Estimated by a model fitted to DFT

Crystal	Symmetry	System	Method	Result
Hf0.5Zr0.5O2 in hafnia's polar orthorhombic form, with Hf and Zr in alternate (001) planes	-	Mg_Hf-V_Zr complex	surrogate HSE06	defect-pair binding energy for Mg_Hf(0) + v_Zr(0) → Mg_Hf–v_Zr(0) 1.54 eV
wurtzite AlN	-	nearest-neighbour configuration of Zr at a site normally held by Al and the Ag-on-Al substitution	estimated HSE06	stabilization energy of the pair in Ag_Al(0) + Zr_Al(+1) → Ag_Al–Zr_Al(+1) 0.3 eV
bixbyite In2O3	-	nearest-neighbour pair of a single Cd atom replacing In and the Zr-on-In substitution	ML-estimated HSE06	binding energy (positive if they attract) (Fermi level at the conduction band's bottom) 0.54 eV
HfO2	Pca21	Mo at a site normally held by Hf as a nearest neighbour of a single Na interstitial	surrogate HSE06	binding energy (positive if they attract) (between neutral defects) 1.58 eV
Si2N2O	Cmc21	complex of In substituting for Si and an In atom occupying a Si site	ML-estimated HSE06	binding energy (positive if they attract) (between neutral defects) 0.41 eV
2H-MoS2	-	Ba on the Mo sublattice paired with P on the S sublattice at nearest-neighbour distance	surrogate HSE06	binding energy (attraction positive) for Ba_Mo(0) + P_S(-1) + h⁺ → Ba_Mo–P_S(0) 1.15 eV
α-Al2O3	-	Al_O substitution next to Na on the Al site	ML-predicted HSE06	energy gain upon Al_O(+5) + Na_Al(0) → Al_O–Na_Al(+5) 5.42 eV
α-quartz SiO2	-	complex of substitutional Ga on the Si site and substitutional Cu on the Si site at nearest-neighbour separation	ML-HSE06	neutral binding energy 1.11 eV
HfSiO4	I41/amd	Te substituting for O adjacent to Al occupying one Hf site	surrogate HSE06	binding energy (positive if they attract) (between neutral defects) 2.84 eV
C	Fd-3m	first-neighbour pair formed by a single Pd atom replacing C and the O interstitial	ML-estimated HSE06	binding energy (positive if they attract) (between neutral defects) 2.52 eV
4H-SiC	-	H_i interstitial beside substitutional Ga on the C sublattice	ML-estimated HSE06	binding energy associated with Ga_C(-1) + H_i(-1) → Ga_C–H_i(-2) -0.38 eV
rutile TiO2	-	substitutional Si on the Ti sublattice beside Al on the Ti site	ML-predicted HSE06	binding energy evaluated at the host's own trapped hole's level 0.26 eV
rutile SnO2	-	Be_Sn-Cu_i complex	estimated HSE06	binding energy for E_F pinned at mid-gap 3.12 eV
baddeleyite (ZrO2)	-	Se on the O site next to Si in place of one Zr atom	estimated HSE06	binding energy (positive if they attract) (Se_O(0) + Si_Zr(-2) → Se_O–Si_Zr(-2)) 0.95 eV
wurtzite ZnO	P63mc	Al on Zn's site next to interstitial Li	ML-HSE06	binding energy at E_F = the valence band's top -0.59 eV
alpha-quartz GeO2	-	first-neighbour pair formed by Ti on the Ge sublattice and Te on the O sublattice	ML-predicted HSE06	binding energy for Te_O(+2) + Ti_Ge(0) → Te_O–Ti_Ge(+2) 0.95 eV
zinc-blende GaAs	-	Ca on Ga's site next to interstitial Co	estimated HSE06	binding energy of the neutral pair 1.82 eV
beta-Ga2O3	C2/m	Be on Ga's site next to La on Ga's site	ML-predicted HSE06	energy released by the reaction Be_Ga(-1) + La_Ga(0) → Be_Ga–La_Ga(-1) 0.4 eV
zinc-blende GaSb	F-43m	complex of Be occupying one Ga site and Sr substituting for Ga at nearest-neighbour separation	ML-HSE06	binding energy in the neutral charge state 0.17 eV
beta-Si3N4	P63/m	C substituting for Si directly beside substitutional Ga on the N site	surrogate HSE06	binding energy with pair and constituents neutral 2.67 eV
zinc-blende GaP	-	arsenic substituting for phosphorus paired with zinc on the gallium site	ML-HSE06	binding energy at E_F = mid-gap 0.02 eV
germanium	-	nearest-neighbor pair of a Li atom at an interstitial site and Te at a Ge site	estimated HSE06	binding energy (positive if they attract) (Te_Ge(+2) + Li_i(+1) → Te_Ge–Li_i(+3)) -0.56 eV
rock-salt MgO	-	Y on Mg's site next to a vacancy of Mg	estimated HSE06	binding energy at E_F = the valence band's top 0.09 eV
crystalline InGaZnO4, with Ga and Zn ordered in rows	-	barium on the gallium site paired with a Mg_In substitution	ML-predicted HSE06	binding energy for E_F pinned at mid-gap 0.02 eV
cuprite (Cu2O)	-	complex of an interstitial F atom and In substituting for Cu at nearest-neighbour separation	surrogate HSE06	pair binding energy for a Fermi level at mid-gap 0.8 eV
CuAu-I ordered In0.5Ga0.5As	P-4m2, tetragonal	complex of the vanadium interstitial and Ti incorporated on the In sublattice, chemically ordered alloy	ML-HSE06	binding energy (positive if they attract) (Ti_In(+1) + vanadium_i(+1) + 2 e⁻ → Ti_In–vanadium_i(0)) 0.07 eV
hexagonal La2O3	-	first-neighbour pair formed by a single Mn interstitial and an interstitial F atom	ML-HSE06	complex binding energy for total charge +1 0.61 eV
wurtzite GaN	P63mc	complex of a single Y atom replacing Ga and Ca at a site normally held by Ga at nearest-neighbour separation	ML-HSE06	complex binding energy, Ca_Ga(+1) + Y_Ga(0) → Ca_Ga–Y_Ga(+1) 0.07 eV
zinc-blende InP	-	K atom at an interstitial site beside a P vacancy	ML-estimated HSE06	complex binding energy, v_P(+1) + K_i(+1) → v_P–K_i(+2) 0.16 eV
cubic Sc2O3	Ia-3	N atom occupying an O site next to a K atom at an interstitial site	surrogate HSE06	binding energy (attraction positive) for N_O(+4) + K_i(+1) → N_O–K_i(+5) -0.64 eV
tetragonal SrTiO3	I4/mcm	1NN complex of substitutional Al on the Sr site with the Ni interstitial	ML-predicted HSE06	binding energy (positive if they attract) (Al_Sr(+1) + Ni_i(+2) → Al_Sr–Ni_i(+3)) 0.52 eV